Estimates for ideal, clean interfaces

Compound  Method  Remark  Work of separation per unit area [J m⁻²]
Pm-3m Pd3Sn(111) on R-3 MgTiO3(01-12)  ML-estimated r2SCAN+rVV10  this method failed a lab check: work of separation  1
Fm-3m TiC(100) deposited on P4/nmm PbClF(001)  ML-estimated r2SCAN+rVV10  this method failed a lab check: work of separation  0.3
P6₃/mmc Os(0001) deposited on Fm-3m Ac(111)  ML-estimated r2SCAN+rVV10  -  3.4
Fm-3m Co2MnSn(110) on I41/amd ZrSiO4(100)  ML-estimated r2SCAN+rVV10  this method failed a lab check: work of separation  1.3
Pm-3m VRh₃(110) deposited on P4/mmm CuAu(110)  ML-estimated r2SCAN+rVV10  -  3.7
Pmmn Ag₃Sn(001) deposited on Pnma Ca₂Si(100)  ML-estimated r2SCAN+rVV10  this method failed a lab check: work of separation  1.4
Pm-3m SrTl(100) deposited on P6/mmm YCo₅(10-10)  ML-estimated r2SCAN+rVV10  -  2.7
Pm-3n V₃Sb(111) deposited on P6/mmm LaGa₂(10-11)  ML-estimated r2SCAN+rVV10  -  2.8
Fm-3m Cu(111) on I4/mmm Y2BiO2(101)  ML-estimated r2SCAN+rVV10  -  1.4
R-3m Bi₃Se₄(0001) deposited on I-42m Ag₂ZnSnS₄(001)  ML-estimated r2SCAN+rVV10  this method failed a lab check: work of separation  0.4
Cmcm Pd₃S(111) deposited on C2/m As₂Te₃(201)  ML-estimated r2SCAN+rVV10  this method failed a lab check: work of separation  1.7
Pcca BiGaO₃(100) deposited on I4/mmm Na₄OI₂(001)  ML-estimated r2SCAN+rVV10  -  0.4
Pm-3m TiRu(110) on Im-3m W(100)  ML-estimated r2SCAN+rVV10  -  5.2
Pm-3m TbHg(111) deposited on I-42d CuInTe₂(001)  ML-estimated r2SCAN+rVV10  this method failed a lab check: work of separation  2.3
I4/mmm NbGa₃(001) deposited on P-3m1 Sm₂O₂Se(01-11)  ML-estimated r2SCAN+rVV10  this method failed a lab check: work of separation  1.3
Pm-3m RuAl(100) deposited on I-4 ZnIn₂Te₄(001)  ML-estimated r2SCAN+rVV10  this method failed a lab check: work of separation  3.6
Ccce AuSn₄(110) deposited on P6₃/mmc Mo₂GaC(10-12)  ML-estimated r2SCAN+rVV10  -  1.9
I4/mcm CuAl₂(101) deposited on Pnma SrCO₃(001)  ML-estimated r2SCAN+rVV10  this method failed a lab check: work of separation  0.4
P6₃/mmc Sr(10-10) deposited on P2₁/c ZrO₂(11-1)  ML-estimated r2SCAN+rVV10  this method failed a lab check: work of separation  1.1
R-3m NiBr₂(0001) deposited on Fm-3m Ar(111)  ML-estimated r2SCAN+rVV10  -  0.2
Pnma CaZrO3(010) on Fm-3m AgBr(100)  ML-estimated r2SCAN+rVV10  -  1
Fd-3m LaRu₂(111) deposited on C2/m NbTe₂(20-1)  ML-estimated r2SCAN+rVV10  -  1.8
P6₃/mmc Co(0001) deposited on P4₂/mnm SnO₂(110)  ML-estimated r2SCAN+rVV10  this method failed a lab check: work of separation  1.6
Pm-3m TiRu(111) deposited on P6₃/mmc Ti₂AlN(0001)  ML-estimated r2SCAN+rVV10  -  4.8